Surrogate-model predictions

[ML-HSE] zinc blende InP, substitutional manganese impurity at the indium site next to an indium vacancy (remark: shallow levels aren't counted): trap depth E_c − E_t (1-/2-) = 0.58 eV
[surrogate HSE] beta-Ga2O3 (C2/m), Mo on Ga's site next to Zr on Ga's site: association energy (Mo_Ga× + Zr_Ga• ⇌ (Mo_Ga-Zr_Ga)•, energy cost of separating the pair) = 0.08 eV
[ML-HSE] zinc blende CdTe, substitutional carbon impurity at the cadmium site next to a substitutional chlorine impurity at the tellurium site: association energy (C_Cd× + Cl_Te• + 2 e⁻ ⇌ (C_Cd-Cl_Te)′, energy cost of separating the pair) = 0.84 eV
[ML-estimated r²SCAN] ZnS (F-43m), Re migration by the vacancy mechanism, zinc-blende, on Zn's site, paired with a vacancy of Zn, charge 0: migration barrier = 1.98 eV
[ML-HSE] alpha-Al2O3 (R-3c), C on O's site next to interstitial Cl: association energy (C_O′ + Cl_i× ⇌ (C_O-Cl_i)′, energy cost of separating the pair) = 1.84 eV
[surrogate HSE] 4H-SiC, substitutional chlorine impurity at the silicon site next to a fluorine interstitial defect (remark: shallow levels aren't counted): trap level E_t − E_v (1-/2-) = 2.95 eV
[surrogate HSE] InGaZnO4 (P2/m, #10), substitutional germanium impurity at the gallium site next to a zinc vacancy, alloy in an ordered configuration: association energy (neutral defects, energy cost of separating the pair) = 2.33 eV
[ML-predicted HSE] rhombohedral LaAlO3 (R-3c), W on La's site next to interstitial Mn (remark: shallow levels aren't counted): trap level E_t − E_v (7+/6+) = 0.43 eV
[surrogate HSE] beta-Si3N4 (P63/m, #176), substitutional zinc impurity at the silicon site next to a substitutional zirconium impurity at the silicon site: association energy (Zn_Si× + Zr_Si× ⇌ (Zn_Si-Zr_Si)×, energy cost of separating the pair) = 0.41 eV
[surrogate r²SCAN] rutile TiO2, vacancy-mediated tantalum diffusion on the titanium sublattice, q = -3: migration barrier = 2.4 eV
[estimated HSE] C-type Y2O3, substitutional hafnium impurity at the yttrium site next to a substitutional titanium impurity at the yttrium site: association energy (neutral defects, energy cost of separating the pair) = 0.62 eV
[estimated HSE] wurtzite GaN (P63mc, #186), substitutional silver impurity at the gallium site next to a substitutional iron impurity at the gallium site (remark: shallow levels aren't counted): trap level E_t − E_v (1-/2-) = 1.8 eV
[ML-predicted HSE] wurtzite AlN (P63mc), La on Al's site next to Sb on Al's site (remark: shallow levels aren't counted): trap level E_t − E_v (1-/2-) = 5.27 eV
[ML-estimated HSE] wurtzite ZnO (P63mc), Nb on Zn's site next to Re on Zn's site (remark: shallow levels aren't counted): trap level E_t − E_v (3+/2+) = 1.52 eV
[ML-predicted r²SCAN] cuprite Cu2O, interstitial cobalt (Co_i) diffusion, q = +2: migration barrier = 0.56 eV
[ML-predicted HSE] diamond-cubic C, interstitial antimony (Sb_i) diffusion, q = +1: migration barrier = 5.9 eV
[ML-HSE] CaF2 (Fm-3m), Cd on Ca's site next to Y on Ca's site: association energy (Cd_Ca′′ + Y_Ca• ⇌ (Cd_Ca-Y_Ca)′, energy cost of separating the pair) = 1.27 eV
[surrogate HSE] alpha-quartz SiO2, substitutional barium impurity at the silicon site next to a lithium interstitial defect (remark: shallow levels aren't counted): trap level E_t − E_v (1+/0) = 1.67 eV
[surrogate HSE] HfO2 (Pca21, #29), substitutional calcium impurity at the hafnium site next to a substitutional phosphorus impurity at the oxygen site: association energy (Ca_Hf′′ + P_O••••• ⇌ (Ca_Hf-P_O)•••, energy cost of separating the pair) = 2.63 eV
[ML-predicted r²SCAN] wurtzite BeO, interstitial antimony (Sb_i) diffusion, q = +5: migration barrier = 4.11 eV
[ML-predicted HSE] ZnTe (F-43m), P on Te's site next to interstitial Be: association energy (P_Te′ + Be_i•• ⇌ (P_Te-Be_i)•, energy cost of separating the pair) = 1.24 eV
[ML-estimated HSE] tetragonal SrTiO3 (I4/mcm), Na on Sr's site next to interstitial C (remark: shallow levels aren't counted): trap level E_t − E_v (1+/0) = 2.44 eV
[estimated HSE] monoclinic ZrO2 (P21/c), I on O's site next to Te on O's site (remark: shallow levels aren't counted): trap depth E_c − E_t (7+/5+) = 4.77 eV
[ML-estimated HSE] c-Si, substitutional phosphorus next to substitutional palladium (remark: shallow levels aren't counted): trap level E_t − E_v (0/1-) = 1.01 eV